Rough figures, taken from calculations and perturbed at random.

We report the approximate HSE06 hybrid DFT complex binding energy (isolated defects minus complex) for neutral pair from neutral constituents for a V_Hf-Li_i pair in m-hafnium dioxide (remark: the host may rearrange around v_Hf–Li_i(0); the host may rearrange around v_Hf(0)) as 6.01 eV.
For the complex binding energy (isolated defects minus complex) for neutral pair from neutral constituents for C on N's site next to Zn on Al's site in wurtzite AlN (P63mc), the approximate HSE06 hybrid DFT value is 1.05 eV.
If you need the complex binding energy (isolated defects minus complex) for neutral pair from neutral constituents for Ca on Hf's site next to Si on Hf's site in monoclinic HfO2 (P21/c) (remark: the host may rearrange around Ca_Hf–Si_Hf(0); the host may rearrange around Ca_Hf(0)), approximate HSE06 hybrid DFT gives about 1.19 eV.
The approximate HSE06 hybrid DFT prediction for the complex binding energy (isolated defects minus complex) for neutral pair from neutral constituents of a Mg_Hf-S_O pair in monoclinic hafnium dioxide (P21/c, no. 14) is 3.64 eV.
In approximate HSE06 hybrid DFT, the complex binding energy (isolated defects minus complex) for neutral pair from neutral constituents associated with an Al_Ga-V_N pair in gallium(III) nitride is -0.50 eV.
Question: For an Al_Si-Al_Si pair in zircon-type hafnium orthosilicate, what is the complex binding energy (isolated defects minus complex) for neutral pair from neutral constituents in approximate HSE06 hybrid DFT? Answer: about 0.7 eV.
What does approximate HSE06 hybrid DFT give for the complex binding energy (isolated defects minus complex) for neutral pair from neutral constituents of a Cd_Ga-Zn_Ga pair in gallium(III) nitride? 0.23 eV.
Within the approximate HSE06 hybrid DFT approximation, the complex binding energy (isolated defects minus complex) for neutral pair from neutral constituents for C on S's site next to C on S's site in 2H-WS2 (P63/mmc) takes the value about 0.84 eV.
Result for a Li_Zn-H_i pair in IGZO (P2/m, no. 10, chemically ordered alloy), approximate HSE06 hybrid DFT level, complex binding energy (isolated defects minus complex) for neutral pair from neutral constituents: about 3.05 eV.
The predicted complex binding energy (isolated defects minus complex) for neutral pair from neutral constituents for a Fe_Ga-Sn_Ga pair in gallium(III) nitride, using approximate HSE06 hybrid DFT, is 1.0 eV.
Within the approximate HSE06 hybrid DFT approximation, the complex binding energy (isolated defects minus complex) for neutral pair from neutral constituents for a P_Ge-V_Ge pair in zinc-blende SiGe (F-43m, no. 216, chemically ordered alloy) (remark: P_Ge–v_Ge(0) can rearrange into a lower defect; P_Ge–v_Ge can rearrange into a lower defect; v_Ge(0) can rearrange into a lower defect) takes the value about 1.5 eV.
The approximate HSE06 hybrid DFT number for the complex binding energy (isolated defects minus complex) for neutral pair from neutral constituents of an Al_Ge-Ga_Ge pair in germanium (remark: Al_Ge–Ga_Ge(0) may not be converged) is -0.51 eV.
For an Ag_Zn-Al_Zn pair in zinc-blende ZnS, approximate HSE06 hybrid DFT gives the complex binding energy (isolated defects minus complex) for neutral pair from neutral constituents as 2.8 eV.
Within the approximate HSE06 hybrid DFT approximation, the complex binding energy (isolated defects minus complex) for neutral pair from neutral constituents for a C_O-Mg_Al pair in alpha-aluminium oxide (R-3c, no. 167) takes the value about 2.97 eV.
